Approximate values: calculated results with some random noise added.

When Ag diffusing interstitially in zirconia (No. 14, monoclinic, q=+1) is treated with approximate HSE06 hybrid DFT, the 3D migration barrier is about 2.34 eV.
Our approximate HSE06 hybrid DFT estimate of the E<sub>b</sub> for C<sub>N</sub> (q = 0) + C<sub>N</sub> (q = 0) → (C<sub>N</sub>–C<sub>N</sub>) (q = 0) (positive if bound) for the (C<sub>N</sub>–C<sub>N</sub>) defect complex in beta-silicon nitride is about 2.1 eV.
Approximate HSE06 + SOC conduction band lineup (Si<sub>0.84375</sub>Ge<sub>0.15625</sub> measured from Si) for the silicon/SiGe (Ge fraction 0.15625) interface, (001) orientation, at the in-plane lattice constant of Ge: 0.2 eV.
For reference, the approximate HSE06 hybrid DFT 3D migration barrier for Ag diffusing interstitially in alumina (No. 167, corundum, q=+2, unpaired electrons: 1) is 1.97 eV.
Note on the Y impurity in Al at T = 600 K: free energy of grain boundary segregation with approximate r2SCAN meta-GGA is -1.02 eV.
The table lists the approximate r2SCAN+rVV10 W<sub>sep</sub> for calcium peroxide (001) with an aluminum tantalate (010) overlayer as about 0.6 J m-2.
We consider H as an interstitial at the interface of GaAs on Ge(110) (1.46×10¹⁴ per cm²) (remark: another sort of site lies lower), for which the approximate HSE06 hybrid DFT interstitial site energy at the interface, referenced to the main interface site is about -0.03 eV.
For the (Sn<sub>Hf</sub>–Ta<sub>Hf</sub>) defect complex in monoclinic hafnium oxide (No. 14) (remark: some electrons of Sn_Hf–Ta_Hf(-2) may be the host's own), the approximate HSE06 hybrid DFT (-/2-) double acceptor level below the conduction band is about 0.8 eV.
The unrelaxed work of adhesion for monolayer WS2 on Mo(110), according to approximate r2SCAN+rVV10, is 1.2 J m-2.
Within the approximate HSE06 hybrid DFT approximation, the migration barrier in the (0 0 1) plane for Ga diffusing interstitially in yttrium oxyfluoride (No. 166, rhombohedral, q=+3) (remark: In r2SCAN a form with the displaced host atom further from the guest, or the host further rearranged, lies up to 0.4 eV below the lowest compact form; In r2SCAN the search met a form with two or more host atoms on other elements' sites, 2.1 eV under the path's top) takes the value about 2.2 eV.
What does approximate HSE06 hybrid DFT give for the 3D migration barrier of Hf diffusing interstitially in zinc selenide (q=+4) (remark: In r2SCAN a form with the displaced host atom further from the guest, or the host further rearranged, lies up to 0.1 eV below the lowest compact form)? about 0.94 eV.
For the ΔE<sub>seg</sub> (InP bulk → interface) for Ge in place of Ga or In at the interface of In0.5Ga0.5As on InP(001) (1.43×10¹⁴ per cm²), the approximate r2SCAN meta-GGA value is about -0.22 eV.
As for the (Li<sub>Ga</sub>–V<sub>O</sub>) defect complex in beta-gallium oxide (No. 12), the E<sub>b</sub> for Li<sub>Ga</sub> (q = -2) + V<sub>O</sub> (q = 0) → (Li<sub>Ga</sub>–V<sub>O</sub>) (q = -2) (positive if bound) with approximate r2SCAN meta-GGA comes out at 1.23 eV.
For B incorporated on Ga or In sites at the In<sub>0.5</sub>Ga<sub>0.5</sub>As/InP(001) heterojunction interface (0.72×10¹⁴ cm⁻²), the ΔE<sub>seg</sub> (InP bulk → interface) expected from approximate r2SCAN meta-GGA is -0.1 eV.
